ML-DFT-PBEsol gives the (0001) surface of Ta2CuGa3 in P63/mmc a γ_surf of 1.99 J/m².